Surrogate-model predictions

P63/mmc Ti2GaN(0001) on I4/mmm TaNi2(110) by surrogate r2SCAN+rVV10 => interfacial work of separation 5.02 J m⁻²